These calculated values have been blurred a little, so none is exact

- β-Si3N4, C_{Si}-Ti_{Si}: approximate HSE (remark: some electrons of C_Si–Ti_Si(-4) may be the host's own; C_Si–Ti_Si(-4) may not be converged) E_bind (positive if bound) for C_{Si}′′ + Ti_{Si}′′ ⇌ (C_{Si}-Ti_{Si})′′′′ -0.28 eV
- baddeleyite-type HfO2, Ba_{Hf}-Lu_{Hf}: approximate HSE E_bind (positive if bound) for Fermi energy at mid-gap -0.27 eV